Bi1 Lu1 O4 [Cm, #8], chlorine atom occupying an oxygen lattice site
functional: ML-r2SCAN with HSE06 band edges
remark: further charges may be stable
transition level above valence band (+1/0): 1.77 eV

Ba1 Mg3 Te4 [P-4m2, #115], interstitial tellurium
functional: ML-r2SCAN+rVV10 with HSE06 band edges
remark: further charges may be stable
transition level above valence band (+1/0): 0.41 eV

Ga1 O3 Sc1 [R32, #155], interstitial scandium
functional: ML-r2SCAN with HSE06 band edges
remark: further charges may be stable
transition level above valence band (+1/0): 5.53 eV

stannite-type Cu₂CdGeTe₄, indium atom occupying a cadmium lattice site
functional: ML-r2SCAN+rVV10 with HSE06 band edges
remark: further charges may be stable
transition level above valence band (+1/0): 0.68 eV

AgCuAl2Te4 [I-42m], Ge on Al's site
functional: ML-HSE
remark: further charges may be stable
transition level above valence band (+1/0): 0.53 eV

In2 O6 Zn3 [I4/mmm, #139], missing indium atom
functional: ML-r2SCAN with HSE06 band edges
remark: further charges may be stable
transition level above valence band (+1/0): 0.74 eV

O4 Si1 Zr1 [I4₁/a, #88], niobium atom occupying a zirconium lattice site
functional: ML-DD-RSH-CAM
remark: further charges may be stable
transition level above valence band (+1/0): 3.77 eV

K6Ir2O9 [Cmcm], interstitial K
functional: ML-HSE
remark: further charges may be stable
transition level above valence band (+1/0): 1.72 eV